Estimates from a network trained on simulations for possibly hypothetical materials (not calculations).

Q: What does ML-HSE06 hybrid DFT give for substitutional F on the Se site in RhSbSe (P213) (remark: further charges may be stable)?
A: The donor level (0/1+) below Ec is 0.0 eV.

Q: What does ML-HSE06 hybrid DFT give for substitutional Si on the Ga site in ordered Ga0.5Al0.5As (R3m) (remark: further charges may be stable)?
A: The donor level (0/1+) below Ec is 0.0 eV.

Task: estimate the ML-r²SCAN with HSE06 band edges result for Li on the Nb site in Li2SbNbO6 (R3) (remark: further charges may be stable).
Answer: donor level (0/1+) below Ec 3.2 eV

Task: estimate the ML-HSE06 hybrid DFT result for N on the Sc site in ordered In0.75Sc0.25N (Cm) (remark: further charges may be stable).
Answer: donor level (0/1+) below Ec 0.2 eV

Q: What does ML-HSE06 hybrid DFT give for P on Se's site in Cu2ThSe3 (C2/m) (remark: further charges may be stable)?
A: The donor level (0/1+) below Ec is 1.8 eV.

Q: What does ML-DD-RSH-CAM give for substitutional Si on the Al site in Bi4Al3LuCa12C5 (P-1) (remark: further charges may be stable)?
A: The donor level (0/1+) below Ec is 0.0 eV.

Q: What does ML-HSE06 hybrid DFT give for substitutional Nd on the Cd site in Cd2Ge (Fm-3m) (remark: further charges may be stable; 4f levels left out)?
A: The donor level (0/1+) below Ec is 0.0 eV.

Q: What does ML-r²SCAN with HSE06 band edges give for a native O interstitial in Ta3FrO8 (C2/c) (remark: further charges may be stable)?
A: The donor level (0/1+) below Ec is 3.2 eV.